{"compound": "monoclinic Fe2Gd3Ge4", "space_group": "C2/m, no. 12", "method": "ML-r²SCAN", "shear modulus [GPa]": 51}
{"compound": "tetragonal Cu3YSr3O6Cl2", "space_group": "I4mm, no. 107", "method": "ML-r2SCAN+rVV10", "shear modulus [GPa]": 52}
{"compound": "orthorhombic CoLa2SrO6", "space_group": "Pna21, no. 33", "method": "ML-r2SCAN+U", "shear modulus [GPa]": 48.6}
{"compound": "Ta5B3", "space_group": "R3", "method": "ML-PBEsol", "shear modulus [GPa]": 165}